Approximate values: calculated results with some random noise added.

In the approximate r2SCAN+rVV10 with HSE06 band edges description of R-3m RbSmS2(10-14) on P-4m2 Si3Ge(210) [diamond structure (310)] (remark: 4f levels left out), the ΔE_c (RbSmS2 relative to Si3Ge) is about 1.2 eV.
Applied to sample 9 of the contact of amorphous Ti0.50Si0.50 on silicon with Si replaced by Al at plane 4, site 4 (4 Si neighbours), approximate r2SCAN (Ansatz, unrelaxed) gives the segregation energy with respect to a bulk site as about -0.6 eV.
Evaluating the ideal work of separation for a Pt (001) coating on monoclinic tungsten trioxide-structured WO3 (010) (remark: this method failed a lab check: a work of adhesion's change between two substrates) with approximate r2SCAN+rVV10 gives 0.33 J/m2.
Modelling an YRh5 contact to N-terminated diamond (100) (remark: this method failed its lab check) with approximate r2SCAN with HSE06 band edges, one finds that the E_c − E_F at the interface is about 3.4 eV.
At the approximate r²SCAN level, the activation barrier for 3D migration (upper bound) for In migration by the vacancy mechanism in GeO2 (P42/mnm, rutile, on Ge's site, paired with a vacancy of Ge, charge -5) (remark: The guest and the vacancy have formal charges of one sign, so they may repel, and be kept together only by the definition) is about 3.37 eV.
If you need the E_b (Ge_Si^× + K_i^• -> (Ge_Si-K_i)^•, positive if bound) for a Ge–K defect pair (Ge_Si–K_i) in alpha-quartz silica (P3221), approximate HSE gives 0.35 eV.
Question: For Be replacing Ge or Si at the interface between Si0.75Ge0.25 and the Si(001) substrate (1.69×10¹⁴ per cm²) (remark: the alloy is an ordered stand-in), what is the E(impurity in Si0.75Ge0.25) − E(impurity in Si) in approximate r²SCAN? Answer: -0.36 eV.
Estimated 3D migration energy barrier E_m for diffusion of O-site F via O vacancies in germanium dioxide (GeO2) (P3121, α-quartz, charge state +1) (approximate HSE): 3.3 eV.
Within the approximate dielectric-dependent hybrid with spin–orbit coupling approximation, the ΔE_c (β-Al1.5Ga0.5O3 relative to β-Ga2O3) for the β-Ga2O3/β-(Al0.75Ga0.25)2O3 heterojunction, (001) orientation, at the in-plane lattice constant of β-Al0.5Ga1.5O3 takes the value about 1.2 eV.
Modelling C on N's site next to O on N's site in h-BN (P63/mmc) with approximate HSE, one finds that the E_b (C_N′ + O_N^• -> (C_N-O_N)^×, positive if bound) is 1.5 eV.
Q: What is the approximate r²SCAN diffusion activation energy for diffusion of Ag-site Mn via Ag vacancies in silver (Ag)? A: about 1.61 eV.
